Estimates, from a fitted model

# ML-estimated IP [eV]
rubidium tin bromide: 6.16
BaCuOF: 4.01
IrTe3P: 5.00
ZnCdC4Se4O4 (I-4): 6.89
MnI: 5.61